- rhombohedral Sn9TeIr2S12 [#146]: ML-r2SCAN+rVV10 Young's modulus 61 GPa